Estimated by a model fitted to DFT

{"formula": "P-3m1 Sb2Te(0001) on Fd-3m YIr2(100)", "xc": "ML-estimated r²SCAN+rVV10", "work per unit area to separate the interface into two free surfaces [J/m2]": 2}
{"formula": "R-3m Bi(0001) on R-3m PtTe(0001)", "xc": "ML-estimated r²SCAN+rVV10", "work per unit area to separate the interface into two free surfaces [J/m2]": 0.5}
{"formula": "V₆Si₅(011) covered by Lu(0001)", "xc": "ML-estimated r²SCAN+rVV10", "work per unit area to separate the interface into two free surfaces [J/m2]": 3.5}
{"formula": "Ti₃AlC(111) covered by Pt₂B(10-10)", "xc": "ML-estimated r²SCAN+rVV10", "work per unit area to separate the interface into two free surfaces [J/m2]": 5}
{"formula": "LuPd(100) covered by MoC(11-20)", "xc": "ML-estimated r²SCAN+rVV10", "work per unit area to separate the interface into two free surfaces [J/m2]": 3.6}
{"formula": "Pm-3m YbPd(110) on C2/m Lu2Si2O7(110)", "xc": "ML-estimated r²SCAN+rVV10", "remark": "this method failed a lab check: work of separation", "work per unit area to separate the interface into two free surfaces [J/m2]": 1.3}
{"formula": "C2 Ni5Ge3(100) on P4/mcc TaTe4(100)", "xc": "ML-estimated r²SCAN+rVV10", "work per unit area to separate the interface into two free surfaces [J/m2]": 1.7}
{"formula": "CaMoO₄(001) covered by SiO₂(001) [P4₃2₁2]", "xc": "ML-estimated r²SCAN+rVV10", "work per unit area to separate the interface into two free surfaces [J/m2]": 2.1}
{"formula": "cubic GeTe(100) covered by Mo₃Al₂C(100)", "xc": "ML-estimated r²SCAN+rVV10", "remark": "this method failed a lab check: work of separation", "work per unit area to separate the interface into two free surfaces [J/m2]": 2.1}
{"formula": "Im-3m Ta(100) on Cmce KO(110)", "xc": "ML-estimated r²SCAN+rVV10", "remark": "this method failed a lab check: work of separation", "work per unit area to separate the interface into two free surfaces [J/m2]": 2}
{"formula": "P42/mnm TaO2(110) on P212121 Ag2SiO3(010)", "xc": "ML-estimated r²SCAN+rVV10", "remark": "this method failed a lab check: work of separation", "work per unit area to separate the interface into two free surfaces [J/m2]": 1.7}
{"formula": "Pt(001)/Mo₂C(111)", "xc": "ML-estimated r²SCAN+rVV10", "remark": "this method has passed no lab check, and failed one on pairs that react", "reversible work per unit area to separate the interface into two free surfaces [J/m2]": 4.5}